These calculated values have been blurred a little, so none is exact

We ran approximate HSE06 on Lu on Hf's site next to N on O's site in monoclinic HfO2 (P21/c) (remark: the host may rearrange around Lu_Hf–N_O(+2); the host may rearrange around Lu_Hf–N_O(+1)) and found that its transition level for +2/+1 relative to the VBM is 1.36 eV.

We ran approximate HSE06 on N on the Ge site beside Ga substituting for Ge in diamond-cubic Ge (Fd-3m) and found that its thermodynamic 0/-1 level above the valence band is 0.37 eV.